## AgMg(110) coating on MgCO<sub>3</sub>(10−14)
ML-r²SCAN+rVV10 results
remark: this method failed a lab check
interfacial work of separation: 0.50 J/m2

## 1L MoSi<sub>2</sub>N<sub>4</sub> contacted by Ta(110)
ML-r²SCAN+rVV10 with HSE06 band edges results
remark: this method failed a lab check
electron Schottky barrier: 0.61 eV